A fitted model's guesses (not simulated directly).

ML-HSE06 + spin-orbit coupling run on Mg0.3125Cd0.6875S/Si0.28125Ge0.71875 heterojunction grown on GaSb(110) (remark: this method failed a lab check) finished: conduction band offset Ec(Si0.28125Ge0.71875) − Ec(Mg0.3125Cd0.6875S) = -0.40 eV
ML-r2SCAN run on CoBeB (P21/m) finished: predicted band-gap energy = 0.00 eV
ML-r2SCAN run on orthorhombic Pt2SmGe (Pnma, No. 62) finished: unscreened plasma frequency = 2.64 eV
an ML model of a dielectric-dependent hybrid + spin-orbit coupling run on PbTiO3/NaTa0.5Nb0.5O3 on CaZrO3(001) (remark: this method failed a lab check) finished: conduction band offset Ec(NaTa0.5Nb0.5O3) − Ec(PbTiO3) = 0.11 eV
ML-r2SCAN run on rhombohedral SnFe3As(0001) surface (R-3m, No. 166) finished: work function Φ = 4.74 eV
ML-r2SCAN run on monoclinic Ni3Rh4As (Pm, No. 6) finished: shear modulus μ = 74 GPa
ML-r2SCAN run on Sc5Cr3Ru3W (Fmmm), W and Sc on each other's sites, charge: 0 finished: antisite pair formation energy (nearby sites) = 1.07 eV
ML-r2SCAN+U and HSE06 run on orthorhombic Co6Ca2BaO12 (Pmmn, No. 59) finished: static dielectric constant ε0 = 12.0